crystal  space group  case  functional  tensile surface stress averaged over directions [N/m]
Ag8Hf3PdSe12  P1  (111) surface  ML-r2SCAN+rVV10  0.3
Fe5O32V14  P1  (1-11) surface  ML-DFT-r2SCAN  1.1
PtRh3Pd2  P-3m1  (10-10) surface  ML-DFT-r2SCAN  1.9
Ca2O8Sn3  C2/m  (113) surface  ML-DFT-r2SCAN  0.8
Ca8Sb6Sr  R-3  (21-34) surface  ML-r2SCAN+rVV10  0.3
NaO2Tl3  Ibam  (011) surface  ML-DFT-r2SCAN  0.3
SiTi  Cmcm  (010) surface  ML-DFT-r2SCAN  1.5
LaO3Y  P6_3/mmc  (10-11) surface  ML-DFT-r2SCAN  0.4